Estimated by a model fitted to DFT

At the ML-r2SCAN+rVV10 level, Ce(111) on LaPO4(001) (monazite structure) (remark: this method failed a lab check: a work of adhesion's change between two substrates) shows an ideal work of separation (W_sep) of 1.25 J m-2.
At the ML-r2SCAN+rVV10 level, Im-3m Fe(100) on C2/m Al2O3(100) (remark: this method failed a lab check: work of separation) shows a separation work of 1.49 J m-2.